Surrogate-model predictions

ML-HSE06 hybrid DFT gives the complex formed by a sodium dopant on a gallium site and an oxygen interstitial defect in wurtzite GaN (remark: shallow levels aren't counted) a transition level above valence band (+1/0) of 0.45 eV.
ML-predicted HSE06 hybrid DFT gives O on N's site next to Sn on Al's site in wurtzite AlN (space group P63mc) (remark: shallow levels aren't counted) a transition level above valence band (+2/0) of 3.08 eV.
surrogate HSE06 hybrid DFT gives the complex formed by a magnesium dopant on a hafnium site and interstitial oxygen in monoclinic HfO$_{2}$ (remark: shallow levels aren't counted) a transition level above valence band (0/-2) of 1.73 eV.
ML-HSE06 hybrid DFT predicts that the complex formed by a rhenium dopant on a hafnium site and a rhenium dopant on a hafnium site in ordered Hf$_{0.5}$Zr$_{0.5}$O$_{2}$ (space group Pc) (an ordered alloy) (remark: shallow levels aren't counted) has a transition level above valence band (-1/-2) of 4.57 eV.